ML-r²SCAN+rVV10 with HSE06 band edges predicts that Cmcm Nb2B3(010) on C2/m GaTe(20-1) (remark: this method failed a lab check) has an electron barrier of 0.98 eV.
ML-r²SCAN+rVV10 with HSE06 band edges predicts that P63/mmc Zr(0001) on I-42m Cu2CdGeTe4(001) (remark: this method failed a lab check) has an electron barrier of 0.36 eV.
ML-r²SCAN+rVV10 with HSE06 band edges predicts that the TaO2(100)/Zn2V2O7(110) interface (remark: this method failed a lab check) has an electron barrier of 0.22 eV.
ML-r²SCAN+rVV10 with HSE06 band edges predicts that the CrB(010)/LiTa3O8(010) interface (remark: this method failed a lab check) has an electron barrier of 0.83 eV.
ML-r²SCAN+rVV10 with HSE06 band edges gives P-6m2 MoP(0001) on P-3m1 TiS2(0001) (remark: this method failed a lab check) an electron barrier of 0.18 eV.
ML-r²SCAN+rVV10 with HSE06 band edges gives P63/mmc V2AlC(10-10) on P-1 HfZrO4(110) [baddeleyite (110)] (remark: this method failed a lab check) an electron barrier of 1.27 eV.
ML-r²SCAN+rVV10 with HSE06 band edges gives the NbB2(0001)/BiSe2(100) interface (remark: this method failed a lab check) an electron barrier of 0.57 eV.
ML-r²SCAN+rVV10 with HSE06 band edges gives the Mg(0001)/Cs2HgO2(001) interface (remark: this method failed a lab check) an electron barrier of 2.71 eV.